Estimates from a network trained on simulations for possibly hypothetical materials:

Li16Ga15WSe24S8 (space group P1)
functional: ML-DFT (r2SCAN)
cohesive energy: 3.55 eV/atom

Al2Si4O10(O2) (space group P-1)
functional: ML-r2SCAN+rVV10
elastic constant C11: 213 GPa

Zr5Te6 (space group P-3m1), neutral V_Te defect, Te-rich
functional: ML-r2SCAN+rVV10
unrelaxed defect formation energy: 4.01 eV

AuNi2MnN (space group P4/mmm)
functional: ML-DFT (r2SCAN)
tensile modulus: 206 GPa